Estimates, from a fitted model

Each compound, then its ML-estimated Debye characteristic temperature [K]
Sc-Ti compound Sc<sub>0.54</sub>Ti<sub>0.46</sub>, 361
F<sub>2</sub>, 157
CaCo<sub>1.86</sub>As<sub>1.92</sub>S<sub>0.08</sub> [#139], 281
silver iron sulfide (AgFe<sub>2</sub>S<sub>2</sub>), 268
Zn₄KAs₃, 232
SiN3, 741
LaFeIO<sub>0.89</sub>F<sub>0.11</sub>, 194
Mg<sub>3</sub>Si<sub>9</sub>B<sub>36</sub>N [#160], 992
cobalt zinc tantalum nitride (CoZnTa<sub>4</sub>N<sub>8</sub>), 456
Zr2Ni0.79Fe0.21, 224
magnesium niobium sulfide (Mg<sub>4</sub>Nb<sub>2</sub>S<sub>9</sub>), 355
Ti-Cu compound Ti<sub>6</sub>Cu, 398
B<sub>2</sub>SiS<sub>5</sub>, 298
RuSb3, 269
BaSO<sub>3</sub>, 295
MgSb<sub>2</sub>PdPt<sub>2</sub>, 223
Gd2Mg2SiO7, 522
aluminum zinc fluoride (Al<sub>2</sub>Zn<sub>3</sub>F<sub>12</sub>), 456
Cu-Cr compound Cu<sub>0.95</sub>Cr<sub>0.05</sub>, 340
MgSb, 248
Cr7Te9Se3, 209
CeB<sub>2</sub>Pt<sub>2</sub>C, 351
Cu-Re compound Cu<sub>3</sub>Re<sub>7</sub> [#194], 397
HgGe4I8, 123